Machine-learning estimates, not calculations

| formula | symmetry | case | method | result |
|---|---|---|---|---|
| cubic GaP | - | In_Ga-C_i pair | estimated HSE06 | neutral-state association energy 0.18 eV |
| polar orthorhombic HfO2 | - | first-neighbour pair formed by the Co_i defect and C on the O sublattice | estimated HSE06 | binding energy at E_F = the host's own trapped hole's level -3.1 eV |
| bixbyite In2O3 | - | complex of As in place of one O atom and Ge at an In site | ML-predicted HSE06 | energy gain upon As_O(+1) + Ge_In(+1) → As_O–Ge_In(+2) 0.63 eV |
| diamond cubic Si | Fd-3m | single C interstitial next to the Mn interstitial | ML-HSE06 | binding energy of the complex formed via C_i(0) + Mn_i(+1) → C_i–Mn_i(+1) 2.13 eV |
| wurtzite GaN | - | one F atom in place of a host N atom as a nearest neighbour of La substituting for Ga | ML-estimated HSE06 | binding energy (positive if they attract) (F_N(+2) + La_Ga(0) → F_N–La_Ga(+2)) 0.74 eV |
| cubic GaSb | - | N_Sb-Se_Sb pair | estimated HSE06 | binding energy for N_Sb(0) + Se_Sb(+1) → N_Sb–Se_Sb(+1) 0.02 eV |
| rutile TiO2 | - | first-neighbour pair formed by In substituting for Ti and N at an interstitial site | surrogate HSE06 | reaction energy gain for In_Ti(-1) + N_i(+2) → In_Ti–N_i(+1) 0.28 eV |
| beta-Ga2O3 | C2/m | Al-on-Ga substitution next to As on the O sublattice | estimated HSE06 | binding energy (positive if they attract) (Al_Ga(0) + As_O(0) → Al_Ga–As_O(0)) -0.16 eV |
| HfZrO4 | Pc | complex of one Ga atom in place of a host Hf atom and one Mn atom in place of a host Hf atom at nearest-neighbour separation, an ordered alloy | ML-HSE06 | binding energy for all-neutral constituents 0.55 eV |
| zircon-type HfSiO4 | - | In on the Si sublattice with Si at a site normally held by Hf as its nearest neighbour | surrogate HSE06 | pair binding energy (In_Si(-1) + Si_Hf(-1) → In_Si–Si_Hf(-2)) 0.54 eV |
| monoclinic ZrO2 | P21/c | Hf_Zr substitutional defect paired with one Cd atom in place of a host Zr atom at nearest-neighbour distance | estimated HSE06 | binding energy for E_F pinned at the conduction band's bottom 0.05 eV |
| 2H-AlN | - | Ga_Al-Se_N pair | estimated HSE06 | binding energy of the pair in charge state -1 0.48 eV |
| cubic BN | - | V_B-Li_i complex | ML-HSE06 | binding energy (positive if they attract) (v_B(-3) + Li_i(+1) → v_B–Li_i(-2)) 5.55 eV |
| 3C-SiC | - | complex of the Al_C substitutional defect and a single B atom replacing Si at nearest-neighbour separation | ML-HSE06 | charge-neutral pair binding energy 2.74 eV |
| hexagonal La2O3 | - | Li_La substitutional defect in the first coordination shell of one P atom in place of a host O atom | surrogate HSE06 | binding energy associated with Li_La(-2) + P_O(-1) → Li_La–P_O(-3) 0.36 eV |
| quartz (SiO2) | P3221 | lithium atom at an interstitial site beside zinc on the silicon site | ML-HSE06 | binding energy (Fermi level at the conduction band's bottom) 0.78 eV |
| cubic Y2O3 | - | Zn_Y substitution next to a K atom at an interstitial site | ML-estimated HSE06 | complex binding energy for total charge 0 0.94 eV |
| diamond-cubic Ge | Fd-3m | Zr substituting for Ge beside Te replacing a Ge atom | surrogate HSE06 | binding energy (positive if they attract) (between neutral defects) 0.34 eV |
| CuAu-type InGaAs2 | - | Lu_In-Ta_Ga pair, an ordered alloy | ML-HSE06 | energy released by the reaction Lu_In(0) + Ta_Ga(+1) → Lu_In–Ta_Ga(+1) 0.04 eV |
| fluorite CeO2 | - | Be on Ce's site next to interstitial Cl | ML-HSE06 | binding energy for Be_Ce(0) + Cl_i(+1) → Be_Ce–Cl_i(+1) 1.87 eV |
| sinoite (Si2N2O) | - | C_O-Cu_i pair | ML-HSE06 | fixed-charge binding energy (q = -3) -0.24 eV |
| α-Al2O3 | - | Te_O-Mn_i pair | surrogate HSE06 | pair binding energy at total charge +1 0.57 eV |
| B1 MgO | - | Fe at a site normally held by Mg and substitutional Br on the O site on neighbouring sites | estimated HSE06 | pair binding energy at total charge 0 1.18 eV |
| crystalline InGaZnO4, with Ga and Zn ordered in rows | - | complex of an Al atom occupying an In site and Ga in place of one Zn atom | ML-predicted HSE06 | binding energy for all-neutral constituents 0.04 eV |